Rough figures, taken from calculations and perturbed at random

{"formula": "monoclinic hafnia", "case": "Si–vacancy defect pair (Si_Hf–V_Hf)", "xc": "approximate HSE06", "remark": "the host may rearrange around Si_Hf–v_Hf(0); Si_Hf–v_Hf can rearrange into a lower defect; the host may rearrange around v_Hf(0)", "binding energy (positive if they attract) (Si_Hf(0) + v_Hf(0) → Si_Hf–v_Hf(0)) [eV]": 1.1}